Learned estimates of DFT results (not simulated directly).

Sc2O3 (space group C2/m), N on O's site by ML-DFT-HSE06 (remark: further charges may be stable) → acceptor ionization energy (0/−) 1.8 eV
tetragonal InGa2AlAs4 (space group I-42m, #121), C_{As} by ML-r²SCAN+rVV10 with HSE06 band edges (remark: further charges may be stable) → acceptor ionization energy (0/−) 0.0 eV
tetragonal yttrium oxide chloride (YOCl) (space group P4/nmm, #129), N_{O} by ML-r²SCAN with HSE06 band edges (remark: further charges may be stable) → acceptor ionization energy (0/−) 2.2 eV
rhombohedral BiSbSe3 (space group R3m, #160), Se_{Sb} by ML-r²SCAN+rVV10 with HSE06 band edges (remark: further charges may be stable) → acceptor ionization energy (0/−) 0.3 eV
scheelite gadolinium orthovanadate, Cr_{V} by ML-r²SCAN with HSE06 band edges (remark: further charges may be stable) → acceptor ionization energy (0/−) 3.1 eV
triclinic potassium metaphosphate (KPO3) (space group P-1, #2), O_{i} by ML-DFT-HSE06 (remark: further charges may be stable) → acceptor ionization energy (0/−) 2.9 eV
monoclinic ordered Mg0.25Zn0.75O (space group Cm, #8), Li_{Mg} by ML-DD-RSH-CAM (remark: further charges may be stable) → acceptor ionization energy (0/−) 1.7 eV
orthorhombic TlCu2TaSe4 (space group Ama2, #40), Cu_{Tl} by ML-DFT-HSE06 (remark: further charges may be stable) → acceptor ionization energy (0/−) 2.1 eV
orthorhombic Th2Se5 (space group Pbcn, #60), Ga_{Se} by ML-DFT-HSE06 (remark: further charges may be stable) → acceptor ionization energy (0/−) 0.3 eV
monoclinic Ag2Ga2SeS3 (space group C2, #5), As_{Se} by ML-r²SCAN with HSE06 band edges (remark: further charges may be stable) → acceptor ionization energy (0/−) 1.1 eV
K2UO4 (space group I4/mmm), V on U's site by ML-DD-RSH-CAM (remark: further charges may be stable) → acceptor ionization energy (0/−) 3.0 eV
K2Ga2O(PO4)2 (space group P-1), O vacancy by ML-DFT-HSE06 (remark: further charges may be stable) → acceptor ionization energy (0/−) 5.8 eV